Estimated by a model fitted to DFT

ML-r2SCAN+rVV10 gives Ti-terminated 312 MAX-type titanium silicon carbide (0001) with a ruthenium(0001) overlayer (remark: this method has passed no lab check, and failed one on pairs that react) an ideal work of separation (W_sep) of 5.56 J/m2. ML-r2SCAN+rVV10 predicts that Fm-3m Rh(111) on Pm-3m ErMg(100) has a separation work of 4.37 J/m2. ML-r2SCAN+rVV10 predicts that Nb₆C₅(110) on a lithium selenide (111) substrate (remark: this method failed a lab check: work of separation) has a separation work of 1.58 J/m2. ML-r2SCAN+rVV10 predicts that Co₂MnGa(110) on an ytterbium disilicide (10-11) substrate has a separation work of 2.97 J/m2. ML-r2SCAN+rVV10 gives tetragonal molybdenum dioxide (100) on a SrSn(010) substrate a separation work of 1.51 J/m2. ML-r2SCAN+rVV10 predicts that Pm-3m HfIr3(111) on R-3m Ti5Al2C3(0001) has a separation work of 5.63 J/m2. ML-r2SCAN+rVV10 predicts that YPt₂(110) on a Sr₂SnS₄(100) substrate (remark: this method failed a lab check: work of separation) has a separation work of 1.52 J/m2. ML-r2SCAN+rVV10 gives Zr₅Al₃C(10-11) on a titanium ditelluride (0001) substrate a separation work of 1.46 J/m2. ML-r2SCAN+rVV10 gives tungsten disilicide (001) on a platinum diphosphide (100) substrate (remark: this method failed a lab check: work of separation) a separation work of 2.42 J/m2. ML-r2SCAN+rVV10 predicts that P6/mmm LaZn5(0001) on P4/mmm FePd(001) has a separation work of 3.42 J/m2. ML-r2SCAN+rVV10 gives SrTl(100) on a tantalum nitride (11-20) [P-62m] substrate a separation work of 2.43 J/m2. ML-r2SCAN+rVV10 predicts that I4/m Ti5Se4(110) on I4/mcm Zr2Ni(110) has a separation work of 2.05 J/m2. ML-r2SCAN+rVV10 gives ζ-Fe2N-type divanadium carbide (110) with a cerium(111) overlayer (remark: this method has passed no lab check, and failed one on pairs that react) an ideal work of separation (W_sep) of 3.31 J/m2. ML-r2SCAN+rVV10 gives orthorhombic perovskite-type lanthanum scandate (100) with an iridium(111) overlayer (remark: this method failed a lab check: a work of adhesion's change between two substrates) an ideal work of separation (W_sep) of 1.62 J/m2. ML-r2SCAN+rVV10 predicts that P63mc MoN(11-20) on P42/mnm TaO2(100) has a separation work of 2.62 J/m2. ML-r2SCAN+rVV10 gives calcium pyrotantalate (100) on a calcium telluride (100) substrate a separation work of 0.82 J/m2. ML-r2SCAN+rVV10 gives Ti₂AlC(0001) on a praseodymium oxytelluride (103) substrate (remark: this method failed a lab check: work of separation) a separation work of 2.15 J/m2. ML-r2SCAN+rVV10 predicts that δ-NbN(100) on a Zr₃AlN(001) substrate has a separation work of 2.76 J/m2. ML-r2SCAN+rVV10 predicts that Ta-terminated tantalum nitride (10−12) (tungsten carbide type) with an aluminum(001) overlayer (remark: this method has passed no lab check, and failed one on pairs that react) has an ideal work of separation (W_sep) of 3.35 J/m2. ML-r2SCAN+rVV10 predicts that gold(111) on a cobalt monogermanide (100) substrate has a separation work of 2.13 J/m2. ML-r2SCAN+rVV10 predicts that fcc cobalt(100) on a Hf₃Si₂(111) substrate has a separation work of 4.09 J/m2. ML-r2SCAN+rVV10 predicts that PdCoO₂(0001) on a hafnium ditelluride (0001) substrate has a separation work of 2.1 J/m2. ML-r2SCAN+rVV10 predicts that Pnma Pd3B(001) on Pnma LaRhO3(001) (remark: this method failed a lab check: work of separation) has a separation work of 2.38 J/m2. ML-r2SCAN+rVV10 predicts that YAg(110) on a cubic gallium nitride (110) substrate (remark: this method failed a lab check: work of separation) has a separation work of 2.36 J/m2.